These calculated values have been blurred a little, so none is exact.

Method: approximate r²SCAN; property: segregation energy from bulk GaAs; structure: boron substituted for gallium or indium at the interface between In0.5Ga0.5P and the GaAs(001) substrate (1.56·10¹⁴ at./cm²); value: about -0.06 eV.
The approximate r2SCAN (VASP, on a learned potential's structure, grain ang: 15, mesh ang: 32, relaxed ang: 10) result for the energy of segregation per defect of the molybdenum Σ11(113) boundary hosting carbon in interstitial void no. 2 is -2.1 eV.
Approximate r²SCAN | Si-vacancy-assisted migration of Si-site Te in hexagonal silicon carbide (P6_3mc, 4H, -2 charge state) | upper bound on the 3D migration barrier | 5.2 eV
Approximate r2SCAN+rVV10 with HSE06 band edges | Fd-3m PrPt2(100) on I41/a BaMoO4(001) (remark: this method failed a lab check: a barrier's change between two metals on one substrate; 4f levels left out) | Schottky barrier height for holes | about 4.9 eV
Note that the approximate r²SCAN upper bound on the 3D migration barrier for O-vacancy-assisted migration of O-site Cl in trigonal lanthanum oxide (P-3m1, hexagonal, +1 charge state) (remark: If the spin changes on the way, to 2 unpaired electrons, the barrier in r2SCAN could be as low as 2.40 eV; If the spin changes on the way, to 2 unpaired electrons, the barrier in HSE06 could be as low as 2.57 eV) is about 3.2 eV.
According to approximate r2SCAN+rVV10 with HSE06 band edges, the valence band lineup (Na2Te measured from Mg2Ge) for Fm-3m Na2Te(111) on Fm-3m Mg2Ge(111) equals -1.85 eV.
This section concerns the complex formed by Sc-site Zr and Sc-site Mg in C-type scandium oxide, whose pair binding energy (energy cost of separating the pair) for neutral pair from neutral constituents in approximate HSE is 5.10 eV.
The table lists the approximate r2SCAN with HSE06 band edges Schottky barrier height for holes for NiB/β-Ga2O3(-201) (remark: this method failed its lab check) as 3.00 eV.
Estimated pair binding energy (energy cost of separating the pair) for neutral pair from neutral constituents for Y on Al's site next to a vacancy of O in alpha-Al2O3 (R-3c) (approximate HSE): 1.29 eV.
Evaluating the conduction band lineup (CdTe measured from KNbO3) for CdTe(110) [F-43m] on KNbO3(010) [Amm2] with approximate r2SCAN+rVV10 with HSE06 band edges gives 0.09 eV.
Modelling the complex formed by O-site S and O-site N in α-quartz silica (remark: the host may rearrange around N_O–S_O(+2)) with approximate PBE0, one finds that the (+2/+1) thermodynamic transition level above the valence band edge is 1.87 eV.
Estimated segregation energy from bulk Al0.25Ga0.75N for beryllium substituted for aluminum or gallium at the interface between Al0.25Ga0.75N and the GaN(0001) substrate (2.85·10¹⁴ at./cm²) (approximate HSE): about -0.03 eV.
